Calculated results with some random noise added

| Crystal | Space group | Case | Functional | Remark | Result |
|---|---|---|---|---|---|
| zinc-blende GaP | - | S_{P}-V_{P} complex | approximate HSE06 | S_P–v_P(-1) can rearrange into a lower defect; the host may rearrange around S_P–v_P(-1); S_P–v_P can rearrange into a lower defect; v_P can rearrange into a lower defect | association energy for (S_{P}–V_{P})⁻¹ formed from S_{P}⁺¹ + V_{P}⁻² (energy released on pairing) 0.82 eV |
| monoclinic HfO2 | P21/c | C_{O}-Zr_{Hf} complex | approximate HSE06 | - | association energy for neutral pair from neutral constituents (energy released on pairing) 0.64 eV |